Estimated by a model fitted to DFT

ML-estimated hybrid DFT (HSE06) gives the Ag–vacancy pair in Si a binding energy (positive if they attract) (between neutral defects) of 3.02 eV.